{"formula": "monolayer BiOI on Pt3Sn(111)", "xc": "ML-r2SCAN+rVV10 with HSE06 band edges", "remark": "this method failed a lab check", "Schottky barrier to the conduction band [eV]": 0.0}
{"formula": "single-layer arsenene supported on Pd(100)", "xc": "ML-r2SCAN+rVV10 with HSE06 band edges", "remark": "this method failed a lab check", "Schottky barrier to the conduction band [eV]": 1.0}